Values estimated by a neural network for real and hypothetical materials

compound  theory  remark  result
amorphous Ta67Si24Al9 oxide  ML-r²SCAN+rVV10  a learned potential made the glass  Young's modulus of elasticity 82 GPa
In0.25Ga0.75As0.125Sb0.875/InAs0.6875P0.3125 on InAs(001)  ML-HSE06 + spin-orbit coupling  this method failed a lab check  valence band lineup (In$_{0.25}$Ga$_{0.75}$As$_{0.125}$Sb$_{0.875}$ measured from InAs$_{0.6875}$P$_{0.3125}$) 0.69 eV